Values estimated by a neural network (not calculations):

GaRu4LaSc2 (space group Pm-3m, cubic)
functional: ML-r2SCAN
633 nm reflectance: 42.8 %

PtK2F6 (space group P-3m1, trigonal)
functional: ML-r2SCAN
C12: 24 GPa

Al2RhLa6 (space group P-62m, hexagonal)
functional: ML-r2SCAN
450 nm reflectance: 59.1 %

AlInSc (space group Immm, orthorhombic)
functional: ML-r2SCAN
interband imaginary permittivity ε″ at 1.5 eV: 25.8